The numbers that follow are not calculations or measurements: all are machine-learned estimates of what the specified method would give. Some random noise has been added.

Estimated E_bind (neutral defects, > 0 is attractive) for a chlorine interstitial defect neighboring titanium-site yttrium in rutile (titanium(IV) oxide) (surrogate DFT-HSE06): 1.3 eV.
Question: For the sodium–carbon complex (Naᵢ–Cᵢ) in zinc-blende gallium arsenide, what is the binding energy (positive if they attract) (between neutral defects) in surrogate DFT-HSE06? Answer: 1.2 eV.
If surrogate DFT-HSE06 is used for a defect pair of As on the N site and Ag at an interstitial site (As$_\text{N}$–Ag$_\text{i}$) in 2H-aluminium nitride, the resulting association energy for neutral defects (energy released on pairing) is 0.5 eV.
Result for ML WSe2 containing the Cl-on-Se substitution and a single W vacancy as nearest neighbours, surrogate DFT-HSE06 level, neutral complex binding energy: 1.80 eV.
[surrogate DFT-HSE06] The association energy for neutral pair from neutral constituents (positive means attraction) for a pair made of Ti-site Ru and interstitial Mo in rutile TiO₂ is 3.2 eV.
Q: What is the surrogate DFT-HSE06 binding energy (positive if they attract) (between neutral defects) for Sc on Zn's site next to interstitial C in zinc-blende ZnS (F-43m)? A: about 2.60 eV.
For Li on Ge's site next to Mn on Ge's site in alpha-quartz GeO2 (P3121), the complex binding energy (positive = bound) for neutral pair from neutral constituents at the surrogate DFT-HSE06 level of theory is 2.8 eV.
For a system consisting of Nb on Al's site next to Se on O's site in theta-Al2O3 (C2/m), the surrogate DFT-HSE06 binding energy (positive if they attract) (between neutral defects) is -0.24 eV.
Surrogate DFT-HSE06 predicts the binding energy (positive if they attract) (between neutral defects) for the (F_O + Al_i) complex in ordered Hf0.5Zr0.5O2 (Pc, monoclinic, atomically ordered alloy) to be -0.1 eV.
Property: binding energy of the complex for neutral pair from neutral constituents (energy cost of separating the pair); system: Mn on Al's site next to N on O's site in α-Al2O3 (R-3c); surrogate DFT-HSE06 value: about 0.9 eV.
Next is N substituting for O neighboring an interstitial W atom in cubic Y<sub>2</sub>O<sub>3</sub> (No. 206), where surrogate DFT-HSE06 puts the binding energy (neutral defects, > 0 is attractive) at 4.47 eV.
As for a defect pair of ruthenium at an interstitial site and iron at the copper position in cuprite Cu<sub>2</sub>O, the association energy for neutral defects (positive means attraction) with surrogate DFT-HSE06 comes out at 1.9 eV.
